Learned estimates of DFT results for real and hypothetical materials (not simulated directly)

ML-DFT-r2SCAN predicts that Ti<sub>3</sub>Ag<sub>2</sub>Al<sub>4</sub> [I4/mmm] has a plasma frequency of 3.16 eV.
ML-DFT-r2SCAN gives Nb3Zn5CuNi12 [P4mm] a plasma frequency of 2.98 eV.
ML-DFT-r2SCAN predicts that AgYAl<sub>2</sub> [Fm-3m] has a plasma frequency of 4.80 eV.
an ML model of the bands' velocities (r2SCAN, with PBEsol's spin-orbit correction) predicts that Nb<sub>4</sub>CN<sub>3</sub> [P-6m2] has a plasma energy in r2SCAN of 3.80 eV.
ML-DFT-r2SCAN gives Ba2Mg3Zr12Cu3Sb8 [R-3m] a plasma frequency of 2.02 eV.
ML-DFT-r2SCAN predicts that Al<sub>2</sub>Co<sub>14</sub>Ge<sub>9</sub> [Pmm2] has a plasma frequency of 2.30 eV.
ML-DFT-r2SCAN gives Y<sub>2</sub>IrAuC [P4/mmm] a plasma frequency of 4.57 eV.
ML-DFT-r2SCAN predicts that Ni<sub>9</sub>InSb<sub>2</sub> [P4/mmm] has a plasma frequency of 2.38 eV.
ML-DFT-r2SCAN gives TiCoNb<sub>6</sub> [P4/mmm] a plasma frequency of 4.49 eV.
ML-DFT-r2SCAN gives NbVSnC [P-3m1] a plasma frequency of 4.55 eV.
ML-r2SCAN+rVV10 gives LaAuCu [Cmm2] a plasma frequency of 3.83 eV.
ML-DFT-r2SCAN predicts that BaRhAl2 [Cmcm] has a plasma frequency of 3.88 eV.